Estimated by a model fitted to DFT

estimated r2SCAN+rVV10 gives tetragonal La2BiO2(103) deposited on tetragonal TiH2(101) a work of separation of 1.17 J/m².
estimated r2SCAN+rVV10 gives monoclinic TaAs2(20-1) deposited on tetragonal Ca4Bi2O(001) (remark: this method failed a lab check: work of separation) a work of separation of 0.98 J/m².
estimated r2SCAN+rVV10 gives cubic Nb3Au(110) deposited on orthorhombic TiSi(110) a work of separation of 4.8 J/m².
estimated r2SCAN+rVV10 predicts that Pm-3m HoTl(110) on Fd-3m LuIr2(110) has a work of separation of 3.64 J/m².